Q: What does ML-r2SCAN meta-GGA give for Ca2HfN2 in P-3m1?
A: The intrinsic resistivity at 300 K is 13.2 micro-ohm cm.

Task: estimate the ML-r²SCAN+rVV10 result for melt-quenched amorphous Ge–As–S (29 at.% Ge, 20 at.% As and 51 at.% S) (remark: a learned potential made the glass).
Answer: energy of formation from the elements -0.17 eV atom⁻¹

Task: estimate the ML-r²SCAN with hybrid band edges result for the a-Ge0.5Nb0.5O1.93N0.21/GaN interface (remark: a learned potential made the glass; this method failed a lab check).
Answer: electron injection barrier 0.97 eV

Task: estimate the ML-r2SCAN meta-GGA result for Ba5Y5Mg2Cu3Te10S5 in No. 25.
Answer: total (electronic + ionic) dielectric constant 15.7

Q: What does ML-HSE06 hybrid DFT give for the (100) surface of Gd2CeMoO8 in Cmmm (from the bulk band edges)?
A: The IP is 7.26 eV.

Task: estimate the ML-r2SCAN meta-GGA result for a dilute Ga solute in Al in Fm-3m.
Answer: E_sol relative to the pure solute element 0.30 eV

Q: What does ML-r2SCAN meta-GGA give for amorphous Sr55Si26Ta15La4 oxide (remark: a learned potential made the glass)?
A: The predicted bandgap with tail states is 4.05 eV.

Task: estimate the ML-r2SCAN meta-GGA result for BiTaOF6 in No. 39.
Answer: electron band mass 2.45 mₑ

Q: What does ML-r²SCAN+rVV10 with HSE06 band edges give for tetragonal TiH2(101) on top of rhombohedral MoS2(0001) (remark: this method failed a lab check)?
A: The φ_Bn is 0.41 eV.

Q: What does ML-r2SCAN meta-GGA give for Zn and Au on each other's sites in Au3Zn7 in No. 229 (charge: 0)?
A: The ΔE for site exchange of a nearby atom pair is 0.49 eV.

Q: What does ML-r²SCAN+rVV10 give for melt-quenched amorphous Ta0.5Hf0.44Al0.06Ox (remark: a learned potential made the glass)?
A: The density (d) is 8.22 g/cm³.

Q: What does ML-r2SCAN meta-GGA give for TaV5Si2 in No. 115?
A: The intrinsic resistivity at 300 K is 108 micro-ohm cm.

Q: What does ML-r2SCAN meta-GGA give for AuAg24Sn7 in No. 166?
A: The predicted energy gap is 0.00 eV.

Task: estimate the ML-r2SCAN meta-GGA result for the (021) surface of SiGe3O8 in Cmmm.
Answer: surface energy per unit area 1.27 J m⁻²

Task: estimate the ML-r2SCAN meta-GGA result for Pd2Zn2In in No. 8.
Answer: intrinsic resistivity at 300 K 9.9 micro-ohm cm

Q: What does ML-r²SCAN+U give for ScF2 in No. 14 (remark: without LO-TO splitting)?
A: The highest Γ-point phonon frequency is 487 1/cm.